ML-hybrid DFT (HSE06) gives glassy Se$_{49}$Si$_{44}$Ge$_{7}$ (remark: a learned potential made the glass) an estimated band gap (tail states excluded) of 2.31 eV.

ML-DFT (r2SCAN) predicts that a (1 1 0) slab of cubic NiGeS in P2$_{1}$3, no. 198 has a surface energy σ of 1.09 J/m^2.

ML-r²SCAN+rVV10 gives monoclinic Ca$_{2}$InSbP in P2$_{1}$/m, no. 11 a modulus of rigidity (G) of 20.2 GPa.

ML-DFT (r2SCAN) gives glassy Al$_{2}$O$_{3}$-Sc$_{2}$O$_{3}$-SiO$_{2}$-Ta$_{2}$O$_{5}$ (molar ratio 41.4:28.8:19.8:9.9) (remark: a learned potential made the glass) an energy of formation (E$_{form}$) of -3.25 eV atom⁻¹.

ML-hybrid DFT (HSE06) predicts that triclinic Lu$_{3}$AuO$_{6}$ in P$\bar{1}$, no. 2 has an ε$_{∞}$ of 4.41.

ML-DFT (r2SCAN) gives a neutral tin monovacancy in orthorhombic CaAlSn in Pnma, no. 62 (Sn-rich) a defect formation energy of 1.33 eV.

ML-hybrid DFT (HSE06) gives monoclinic MgCdGe$_{2}$O$_{6}$ in C2/c, no. 15 a modulus of rigidity (G) of 52 GPa.

ML-r²SCAN+rVV10 gives Rb5LiO2Se in P4/mmm an estimated VBM–CBM gap of 1.07 eV.

ML-DFT (r2SCAN) predicts that amorphous Al66Zn18Ge8Si8 oxide (remark: a learned potential made the glass) has a static k value of 8.8.

ML-r²SCAN+rVV10 gives tetragonal Cu$_{2}$ZnHfTe$_{4}$ in P$\bar{4}$2m, no. 111 (temperature: 300) an isotropic average of the lattice thermal conductivity tensor at 300 K without isotopic disorder (phonon Boltzmann equation, r2SCAN meta-GGA) of 3.6 W m⁻¹ K⁻¹.

ML-hybrid DFT (HSE06) gives the (001) surface of Ba5Mg3Hg2Ge5S20 in P-1 (from the bulk band edges) an ionization potential (IP) of 6.16 eV.

ML-r²SCAN+rVV10 with HSE06 band edges predicts that a tetragonal ZrAl$_{3}$(001)/cubic Cu$_{3}$VS$_{4}$(110) Schottky contact (remark: this method failed a lab check) has a barrier height Φ$_{Bn}$ of 0.65 eV.

ML-r²SCAN+rVV10 predicts that monoclinic Ba$_{3}$In$_{20}$NbSe$_{32}$ in Cm, no. 8 has an incompressibility of 27.9 GPa.

ML-DFT (r2SCAN) predicts that Sc2AuCo in P63/mmc has a modulus of rigidity (G) of 39.8 GPa.

ML-DFT (r2SCAN) gives amorphous Al54Ta46 oxide (remark: a learned potential made the glass) a static k value of 12.2.

ML-r²SCAN+rVV10 predicts that glassy Ta$_{2}$O$_{5}$-HfO$_{2}$-P$_{2}$O$_{5}$ (molar ratio 60.2:30.5:9.3) (remark: a learned potential made the glass) has a ρ of 7.12 g/cm³.